Estimated by a model fitted to DFT

Calculations on BaAg2(011) [Imma] grown on RbDyS2(10-14) [R-3m] with ML-predicted r2SCAN+rVV10 (remark: this method failed a lab check: work of separation) yield a work of separation of 0.91 J/m².
With ML-predicted r2SCAN+rVV10, we obtain for I-42d ZnSnSb2(110) on Pnnm PtO2(100) a work of separation of 2.27 J/m².
Calculations on Pm-3m SrHg(100) on Fddd SrN6(011) with ML-predicted r2SCAN+rVV10 (remark: this method failed a lab check: work of separation) yield a work of separation of 0.73 J/m².
With ML-predicted r2SCAN+rVV10, we obtain for Cr5B3(001) [I4/mcm] grown on ZrIr3(100) [Pm-3m] a work of separation of 6.76 J/m².
Calculations on NiSb2(110) [Pnnm] grown on GeSe(001) [Pnma] with ML-predicted r2SCAN+rVV10 (remark: this method failed a lab check: work of separation) yield a work of separation of 0.49 J/m².
Calculations on AlB2(10-11) [P6/mmm] grown on ZrTe3(001) [P2_1/m] with ML-predicted r2SCAN+rVV10 yield a work of separation of 0.6 J/m².
Calculations on Cr3C2(101) [Pnma] grown on CrO2(100) [P4_2/mnm] with ML-predicted r2SCAN+rVV10 yield a work of separation of 3.41 J/m².
With ML-predicted r2SCAN+rVV10, we obtain for Nb3Al2C(110) [P4_132] grown on Zr5Si3(10-10) [P6_3/mcm] a work of separation of 3.61 J/m².
With ML-predicted r2SCAN+rVV10, we obtain for RuB2(100) [Pmmn] grown on MgF2(101) [P4_2/mnm] (remark: this method failed a lab check: work of separation) a work of separation of 0.74 J/m².
Calculations on Fm-3m NbN(100) on I4/mcm CoSn2(101) with ML-predicted r2SCAN+rVV10 yield a work of separation of 1.42 J/m².
Calculations on Mg(0001) [P6_3/mmc] grown on V(110) [Im-3m] with ML-predicted r2SCAN+rVV10 yield a work of separation of 2.59 J/m².
With ML-predicted r2SCAN+rVV10, we obtain for TaP(001) [I4_1md] grown on Nb5Se4(110) [I4/m] a work of separation of 3.07 J/m².